Estimates from a network trained on simulations for materials that may not exist (not calculations):

Ge2RhTe2Pd2 (C2/m) / ML-r2SCAN+rVV10 / bare plasma frequency ωpl 3.72 eV
amorphous In45Zn29Ta14Ga12 oxide / ML-r2SCAN+rVV10 (remark: a learned potential made the glass) / mass density (ρ) 6.72 g/cm³
tetragonal LuWO4 (I41/a, tetragonal) / ML-PBEsol+U / ε_inf 5.04
orthorhombic Mg3Ru2O7 (Ccce, orthorhombic), O diffusion via vacancies, path: the easiest / ML-r2SCAN on a learned potential's paths / migration energy barrier 1.37 eV
SrTl(111) [Pm-3m]/Ca2GeO4(010) [Pnma] stack / ML-r2SCAN+rVV10 with HSE06 band edges (remark: this method failed a lab check) / Schottky barrier height for electrons 0.62 eV
NiCo8 (I4/mmm), (110) surface / ML-r²SCAN / surface formation energy 2.50 J/m^2
monoclinic CsDyMo2O8 (P2/c, monoclinic), Nb_Mo / an ML model of the study of a defect (r2SCAN, against HSE06's band edges) (remark: further charges may be stable) / mid-gap defect formation energy in the most favourable chemical-potential limit 1.77 eV
triclinic VZn2CuBi2O12 (P1, triclinic) / ML-r²SCAN / CBM effective mass 5.2 m₀
cubic CuTa2S4 (Fd-3m, cubic) / ML-r²SCAN / shear elastic modulus 40.6 GPa
orthorhombic Ti2CuN (Cmcm, orthorhombic) / ML-r²SCAN / bulk modulus B0 185 GPa
triclinic TmMnNi5PdAu2 (P1, triclinic) / ML-r²SCAN / bare plasma frequency ωpl 3.51 eV
film of crystalline Hf3WN4 on amorphous ZrO2, with 4.5 interfacial O atoms per nm² / ML-r²SCAN (remark: a learned potential made the glass; this method failed a lab check) / metal gate effective work function 3.93 eV
monoclinic Ga2Sn2O5 (C2/m, monoclinic) / ML-r2SCAN+rVV10 / shear elastic modulus 28.6 GPa
monoclinic FeSb2Te2IrPd4Ru (P21, monoclinic) / ML-r²SCAN / bulk modulus B0 125 GPa
amorphous Al16Ge6Se78 / ML-HSE06 (remark: a learned potential made the glass) / predicted gap without tail states 2.15 eV
Si–amorphous Pr2Zr2O7 interface / ML-r2SCAN with hybrid band edges (remark: a learned potential made the glass; this method failed a lab check; 4f levels left out) / electron barrier from Si into Pr2Zr2O7 1.63 eV